Surrogate-model predictions

Compound  Theory  Interface separation energy [J m⁻²]
cubic MgAg(110)/trigonal Ta$_2$C(10$\bar{1}$0) interface  estimated r2SCAN+rVV10  3.04